Estimated by a model fitted to DFT

The nearest-neighbour configuration of one Mn atom in place of a host Al atom and the V_N defect in wurtzite AlN was studied in surrogate HSE06, where its binding energy for E_F pinned at the valence band's top equals -1.17 eV. Within ML-predicted HSE06, substitutional Re on the Hf site paired with S substituting for O at nearest-neighbour distance in monoclinic HfO2 is found to have a charge-neutral pair binding energy of 0.77 eV. A complex of substitutional Al on the B site and Li at an interstitial site at nearest-neighbour separation in zinc-blende BAs was studied in surrogate HSE06, where its binding energy of the neutral pair equals 0.15 eV. Within surrogate HSE06, one Sn atom in place of a host Ge atom directly beside the V_Ge defect in SiGe, ordered as zinc blende (the real alloy is random) is found to have a charge-conserving binding energy for Sn_Ge(0) + v_Ge(-1) → Sn_Ge–v_Ge(-1) of 0.44 eV. Within surrogate HSE06, aluminum in place of one indium atom paired with calcium replacing an indium atom in zinc-blende InP [F-43m] is found to have a binding energy (positive if they attract) (Al_In(0) + Ca_In(-1) → Al_In–Ca_In(-1)) of 0.03 eV. The Cu_i defect in the first coordination shell of the Nb-on-C substitution in C [Fd-3m] was studied in ML-estimated HSE06, where its reaction energy gain for Nb_C(0) + Cu_i(-1) → Nb_C–Cu_i(-1) equals 2.28 eV. Ca at a site normally held by Ga and Ge substituting for Ga side by side in wurtzite GaN was studied in ML-predicted HSE06, where its stabilization energy of the pair in Ca_Ga(-1) + Ge_Ga(+1) → Ca_Ga–Ge_Ga(0) equals 0.56 eV. The Cu interstitial adjacent to one B atom in place of a host Si atom in α-quartz SiO2 was studied in surrogate HSE06, where its neutral complex dissociation energy equals 6.24 eV.